ML-r²SCAN+rVV10 gives the CaSn(PO₄)₂ (101̄) surface (C2/m, No. 12) an E_vac − E_VBM of 7.81 eV.
ML-r²SCAN+rVV10 predicts that the Y₃ScSb₂ (010) surface (Immm, No. 71) has a surface energy γ of 0.99 J/m².
ML-r²SCAN with HSE06 band edges predicts that a Mg dopant on a Cu site in CaCuSF (P4/nmm, No. 129) (growth conditions giving the lowest defect formation energy) (remark: further charges may be stable) has a formation energy (E_F = E_g/2) of 2.11 eV.
ML-DFT-r2SCAN predicts that BaSn₄(PO₄)₆ (R3̄, No. 148) (at 300 kelvin) has a k_L (no isotope scattering) of 1.79 W/m·K.
ML-DFT-HSE06 gives Cu₂SI₆ (R3̄, No. 148) an estimated electronic band gap of 1.36 eV.
ML-DFT-r2SCAN predicts that LiC₂O₃N₂H₃ (P2₁/m, No. 11) has a K_0 of 34.0 GPa.
ML-r²SCAN+rVV10 predicts that the (110) surface of TiZrTc2 (Fm-3m) has a surface energy γ of 2.73 J/m².
ML-r²SCAN+rVV10 predicts that Li2Mg3SnS6 (C2/m) has an isotropic average of the lattice thermal conductivity tensor at 300 K without isotopic disorder (phonon Boltzmann equation, r2SCAN meta-GGA) of 3.02 W/m·K.
ML-DFT-HSE06 predicts that CsNbF6 (Fdd2) has an estimated electronic band gap of 7.60 eV.
an ML model of the study of adsorption in HSE06 (starting from r²SCAN's structures) gives the (100) surface of Mg4Mo2O9 (C2/c) an OH adsorption energy (HSE06) of -0.32 eV.
ML-DFT-HSE06 predicts that the (100) surface of NaSrN (P42/mmc) (from the bulk band edges) has an E_vac − E_VBM of 2.40 eV.
ML-DFT-r2SCAN gives Y₃NiGa₃Ge₂ (P6̄2m, No. 189) a G of 48.6 GPa.